Estimates, from a fitted model

# ML-estimated formation enthalpy [eV/atom]; ML-estimated average atomic volume [Å³]; ML-estimated thermal conductivity [W/m·K]; ML-estimated Debye temperature [kelvins]; ML-estimated highest phonon frequency [meV]
Ba₅Al₉ = -0.28, 27.9, 11.5, 270, 35.5
SrWS4 = -1.14, 25.2, 1.82, 210, 60.2
TmSbO4 = -2.72, 12.36, 5.5, 420, 96.9
CuHgCl₃ = -0.75, 24.2, 0.52, 140, 36.5
ErI2 = -1.44, 35.7, 3.07, 130, 19.9
Co₁.₈₈V₁₃.₅Te₁.₅O₃₂ = -2.27, 12.24, 2.25, 440, 115
CaO₂ = -2.26, 12.15, 5.5, 560, 111
Cs₂PdBr₄ = -1.44, 41.8, 0.79, 110, 29.7